Q: What does ML-r2SCAN meta-GGA give for Zr4CrCu9C2S7 (P-6m2)?
A: The formation energy per atom is -0.70 eV/atom.

Q: What does ML-r2SCAN meta-GGA give for LaMg2NbP4 (lanthanum magnesium niobium phosphide) (P3121)?
A: The ε∞ (r2SCAN) is 12.1.

Task: estimate the ML-r2SCAN+rVV10 result for β-BaCu4S3 (011) covered by SiC (110) (F-43m) (remark: this method failed a lab check).
Answer: work per unit area to separate the interface into two free surfaces 1.65 J m⁻²

Task: estimate the ML-HSE06 + spin-orbit coupling result for the Zn0.875Mg0.125Se0.9375Te0.0625–GaAsSb (Sb fraction 0.25) heterointerface, pseudomorphic on GaAs(001) (remark: this method failed a lab check).
Answer: Ec(GaAs0.75Sb0.25) - Ec(Zn0.875Mg0.125Se0.9375Te0.0625) -0.08 eV

Q: What does ML-r2SCAN meta-GGA give for Co3Ge14Rh (Pmc21)?
A: The orientation-averaged linear expansion coefficient α(300 K) is 9.8 ppm/°C.

Q: What does ML-r2SCAN meta-GGA give for the (100) surface of CaTi2Te5 (P2/c)?
A: The work function is 4.73 eV.

Q: What does ML-r2SCAN meta-GGA give for a dilute Sc solute in Mo (P4132)?
A: The enthalpy of solution from the pure element is 0.03 eV.

Q: What does ML-r2SCAN+rVV10 with HSE06 band edges give for the cubic CuBr (110)/trigonal Pd3P2S8 (0001) heterojunction?
A: The Ev(CuBr) - Ev(Pd3P2S8) is 1.42 eV.

Task: estimate the ML-r2SCAN meta-GGA result for the crystalline ZrInC2/amorphous ZrO2 interface, with 4.5 interfacial O atoms per nm² (remark: a learned potential made the glass; this method failed a lab check).
Answer: effective work function of the metal on the dielectric 3.82 eV

Q: What does ML-HSE06 hybrid DFT give for NaAlO2 (R-3m)?
A: The ion-clamped dielectric constant is 2.77.

Task: estimate the ML-r2SCAN meta-GGA result for Cr-doped Cu at 650 K.
Answer: grain boundary segregation free energy -0.30 eV

Q: What does ML-r2SCAN+rVV10 give for Sr2MgAu intermetallic (P4/mmm)?
A: The plasma frequency is 4.73 eV.

Q: What does ML-HSE06 hybrid DFT give for Na6Ca3Er12Mg3Pd2Cl38 (P-1) (remark: 4f levels left out)?
A: The estimated bandgap is 1.31 eV.

Q: What does ML-r2SCAN+rVV10 give for NiP2Se6 (C2) (remark: without LO-TO splitting)?
A: The highest phonon wavenumber at q = 0 (without LO–TO splitting) is 496 cm-1.

Task: estimate the ML-r2SCAN+rVV10 result for a neutral Re vacancy in ReAuSb6 (C2/m) (Re-rich).
Answer: E_form 1.39 eV

Task: estimate the ML-r2SCAN+rVV10 result for HgAlSI (P3m1).
Answer: mh* 0.63 mₑ

Q: What does ML-r2SCAN meta-GGA give for La9ZnIn2Pt8 intermetallic (I4/mcm)?
A: The plasma frequency is 2.25 eV.

Task: estimate the ML-r2SCAN+rVV10 result for GeSiS3 (P-31m).
Answer: shear modulus G 17.2 GPa

Task: estimate the ML-HSE06 + spin-orbit coupling result for the SiGe (Ge fraction 0.03125)–Ge heterointerface, pseudomorphic on In0.3125Al0.6875P(001) (remark: this method failed a lab check).
Answer: Ec(Ge) - Ec(Si0.96875Ge0.03125) 0.66 eV

Task: estimate the ML-r2SCAN+rVV10 with HSE06 band edges result for a europium-on-cadmium substitution (Eu(Cd)) in Cd4ZnTe5 (cadmium zinc telluride) (R3m) (defect formation energy minimized over growth conditions) (remark: further charges may be stable).
Answer: ΔHf (EF = E_VBM + Eg/2) 1.32 eV

Q: What does ML-HSE06 + spin-orbit coupling give for the In0.125Al0.5Ga0.375As–GaAsP (P fraction 0.6875) heterointerface, pseudomorphic on InP(001) (remark: this method failed a lab check)?
A: The Ev(In0.125Al0.5Ga0.375As) - Ev(GaAs0.3125P0.6875) is -0.19 eV.

Task: estimate the ML-r2SCAN meta-GGA result for Ti4ZnNi2PbC3 (P1).
Answer: estimated bandgap 0.00 eV

Task: estimate the ML-r2SCAN+rVV10 with HSE06 band edges result for monolayer Bi2Se3 on Al(111) (remark: this method failed a lab check).
Answer: n-type barrier height -0.86 eV

Q: What does ML-r2SCAN meta-GGA give for a (21-30) slab of Ti2CrC3 (titanium chromium carbide) (P63/mmc)?
A: The γ_surf is 2.77 J m⁻².